Estimates, from a fitted model

Columns: ML-estimated thermal conductivity [W/(m K)]; ML-estimated Debye temperature [K]; ML-estimated bulk modulus K [GPa]; ML-estimated highest phonon frequency [cm⁻¹]
Ge₂HoMg₂ 14.8, 331, 64, 280
O4PRh 12.2, 485, 85, 1096
Bi₄Ge₂.₉₅O₁₂Si₀.₀₅ 2.72, 326, 61, 840
Ca₁.₀₀₈Mg₀.₇₈₇₂Zn₀.₁₉₆₈Fe₀.₀₀₅Mn₀.₀₀₃C₂O₆ 4.52, 555, 99, 1486
Ca₈Sn₃Ge (space group Fm3̄m, cubic) 0.99, 272, 36.0, 212
CsInP₂H₂O₈ 1.60, 327, 34.7, 2139
TmAsO 6.4, 284, 99, 513
Ba₄SiP₄ 1.11, 237, 40.3, 463
Bi₄Pb₃S₁₀ 0.70, 191, 41.3, 287
Ge₄Se₂Te₆Tl₃V 0.413, 148, 27.2, 257
ZnSnP₁.₅₄As₀.₄₆ 3.83, 334, 68, 349
CuCrTe2 1.37, 173, 52, 248
AgAsP₂ 2.01, 282, 61, 450
GaSiTe₃ 1.06, 184, 32.9, 504
AgAlSeO 1.08, 246, 69, 721
Ca₅Ni₂Sb₆ 11.7, 247, 51, 229
GaTe0.05Se0.95 10.1, 212, 34.0, 306
MgAsSe₃ 1.87, 211, 31.9, 333
YbSe2Sb2 2.44, 192, 48.0, 185
SrAl8O13 5.8, 799, 201, 894
Er₃InAl₆ 16.5, 342, 82, 331
CrSnTe₃ 1.20, 181, 33.2, 249
Mg2Al3Cl13 1.39, 221, 14.2, 509
TaPIr 8.3, 301, 261, 423